These calculated values have been blurred a little, so none is exact

m-hafnium oxide, S–W complex (S$_\text{O}$–W$_\text{Hf}$); approximate HSE06 hybrid DFT (remark: S_O–W_Hf(+8) may not be converged; the host may rearrange around S_O–W_Hf(+8); the host may rearrange around S_O(+6); S_O(+6) may not be converged; a level of S_O–W_Hf may be missing); E$_{bind}$ for (S$_\text{O}$–W$_\text{Hf}$)$^{+8}$ formed from S$_\text{O}^{+6}$ + W$_\text{Hf}^{+2}$ (positive = bound) -2.24 eV
monoclinic zirconia [P2$_1$/c], Ga–Ga complex (Ga$_\text{Zr}$–Ga$_\text{Zr}$); approximate HSE06 hybrid DFT; E$_{bind}$ for n-type limit, E$_F$ = E$_c$ (positive = bound) -0.22 eV
beta-gallium oxide, Fe–Mg complex (Fe$_\text{Ga}$–Mg$_\text{Ga}$); approximate HSE06 hybrid DFT; E$_{bind}$ for neutral defects (positive = bound) 0.42 eV